Properties predicted by machine learning for known or invented materials (not simulated directly)

| Formula | Symmetry | Functional | Reflectance below the gap |
|---|---|---|---|
| lithium hexafluorostannate | P42/mnm | ML-r2SCAN | 0.0338 |
| BaYZn3GaO7 | Imma | ML-r2SCAN | 0.112 |
| Tl3P2SeS3 | P-1 | ML-r2SCAN and r2SCAN+rVV10 | 0.216 |
| LiScO2 | R-3m | ML-HSE06 | 0.097 |
| Mg2NbVSb6F6 | P-1 | ML-r2SCAN and HSE06 | 0.266 |
| LiHoO2 | R-3m | ML-HSE06 | 0.086 |
| YSc(BO3)2 | R-3 | ML-HSE06 | 0.081 |
| AgC2O6F2 | P-1 | ML-r2SCAN and HSE06 | 0.081 |
| IrVO4 | I41md | ML-r2SCAN | 0.378 |
| CsSbO3 | Pnma | ML-HSE06 | 0.073 |
| BaPmAgSe3 | Cmcm | ML-HSE06 | 0.187 |
| Cu2MnSnTe2S2 | C2 | ML-HSE06 | 0.242 |
| BaTaC6F4 | P4/mmm | ML-r2SCAN+U and HSE06 | 0.139 |
| Sr3LaWN5 | R-3 | ML-HSE06 | 0.162 |
| Mn2Co2SiMoO10 | Cm | ML-HSE06 | 0.135 |
| Na3Tl(NO3)4 | R32 | ML-HSE06 | 0.0482 |
| RbNa2Au3Se6 | P1 | ML-HSE06 | 0.199 |
| indium monoxide | P21/c | ML-r2SCAN | 0.169 |
| MgSc4O10 | P-1 | ML-r2SCAN+U and HSE06 | 0.097 |
| Ba4Sb2O9 | P-1 | ML-r2SCAN | 0.098 |
| CaNi2F10 | Pc | ML-HSE06 | 0.0579 |
| K3LaV2O8 | P-3m1 | ML-HSE06 | 0.072 |
| BeGeAsP | I212121 | ML-r2SCAN | 0.278 |
| Sr5In4Te4S7 | Imm2 | ML-r2SCAN and r2SCAN+rVV10 | 0.174 |
| MnCl2O6 | C2/c | ML-r2SCAN and r2SCAN+rVV10 | 0.0635 |
| Bi4NbO7Cl3 | Pc | ML-r2SCAN and r2SCAN+rVV10 | 0.168 |
| Cs2KHoEr2Si3S12 | P212121 | ML-HSE06 | 0.120 |
| ScBePS | P3m1 | ML-r2SCAN and r2SCAN+rVV10 | 0.248 |
| CuInTa2O8 | C2/c | ML-r2SCAN | 0.219 |
| BiTaO4 | I41md | ML-HSE06 | 0.149 |
| Ca4OF6 | P63mc | ML-r2SCAN | 0.0446 |
| CsTaN2 | Fd-3m | ML-HSE06 | 0.148 |